# A fitted model's guesses for possibly hypothetical materials

ML-r²SCAN predicts that the (151) surface of orthorhombic ScSnBi (space group #63) has an E_vac − EF of 4.1 eV.